ML estimates for real and hypothetical materials (not first-principles results):

Within ML-r²SCAN+rVV10 with HSE06 band edges, Pnnm CaBr2(010) on R-3m RbLaO2(10-14) is found to have a valence band offset Ev(CaBr₂) − Ev(RbLaO₂) of -2.46 eV. Within ML-r²SCAN+rVV10 with HSE06 band edges, a Cm ScAl₃N₄(010) [wurtzite (11-20)]/F4̄3m InP(110) junction is found to have a valence band offset Ev(ScAl₃N₄) − Ev(InP) of -1.51 eV. Within ML-r²SCAN+rVV10 with HSE06 band edges, a Cmcm InPO₄(010)/Ia3̄ Gd₂O₃(110) junction (remark: 4f levels left out) is found to have a valence band offset Ev(InPO₄) − Ev(Gd₂O₃) of -1.34 eV. a P3̄m1 CaO₂H₂(0001)/Fm3̄m ThO₂(111) junction was studied in ML-r²SCAN+rVV10 with HSE06 band edges, where its valence band offset Ev(CaO₂H₂) − Ev(ThO₂) equals -0.29 eV. a P6₃/mmc LaSeF(0001)/R3̄m KLaTe₂(101̄4) junction was studied in ML-r²SCAN+rVV10 with HSE06 band edges, where its valence band offset Ev(LaSeF) − Ev(KLaTe₂) equals -0.71 eV. Within ML-r²SCAN+rVV10 with HSE06 band edges, a R3̄ NaBiO₃(0001)/C2/m Zn₂V₂O₇(110) junction, coincidence cell 2 is found to have a valence band offset Ev(NaBiO₃) − Ev(Zn₂V₂O₇) of 0.47 eV. Within ML-r²SCAN+rVV10 with HSE06 band edges, a P6₃/mmc YCuO₂(112̄0)/Fm3̄m MgSe(100) junction is found to have a valence band offset Ev(YCuO₂) − Ev(MgSe) of -0.91 eV. R-3m BaNiF6(10-10) on P21/c TaSeN(100) was studied in ML-r²SCAN+rVV10 with HSE06 band edges, where its valence band offset Ev(BaNiF₆) − Ev(TaSeN) equals -3.62 eV. Within ML-r²SCAN+rVV10 with HSE06 band edges, an Imma SiB₃(100)/R3̄m RbSmS₂(101̄4) junction (remark: 4f levels left out) is found to have a valence band offset Ev(SiB₃) − Ev(RbSmS₂) of 1.12 eV. Within ML-r²SCAN+rVV10 with HSE06 band edges, a P3̄m1 Ba₅Ta₄O₁₅(0001)/P4₁2₁2 SiO₂(101) junction is found to have a valence band offset Ev(Ba₅Ta₄O₁₅) − Ev(SiO₂) of 4.25 eV. Within ML-r²SCAN+rVV10 with HSE06 band edges, a P6₃/mmc YSF(101̄0)/R3c BiAlO₃(112̄0) junction is found to have a valence band offset Ev(YSF) − Ev(BiAlO₃) of 1.08 eV. Within ML-r²SCAN+rVV10 with HSE06 band edges, a Pnma YScO₃(001)/Fddd SrN₆(011) junction is found to have a valence band offset Ev(YScO₃) − Ev(SrN₆) of 0.15 eV. a Fm3̄m NaCl(100)/R3c BiFeO₃(112̄0) junction was studied in ML-r²SCAN+rVV10 with HSE06 band edges, where its valence band offset Ev(NaCl) − Ev(BiFeO₃) equals -0.92 eV. Within ML-r²SCAN+rVV10 with HSE06 band edges, a Pnma LaInO₃(100)/Fm3̄m GeTe(100) junction is found to have a valence band offset Ev(LaInO₃) − Ev(GeTe) of -3.51 eV. a Fm3̄m CdF₂(110)/C2/c BiVO₄(110) junction, coincidence cell 3 was studied in ML-r²SCAN+rVV10 with HSE06 band edges, where its valence band offset Ev(CdF₂) − Ev(BiVO₄) equals -2.52 eV. Within ML-r²SCAN+rVV10 with HSE06 band edges, a P3₁21 GeO₂(101̄0)/Fm3̄m BaS(100) junction is found to have a valence band offset Ev(GeO₂) − Ev(BaS) of -2.14 eV.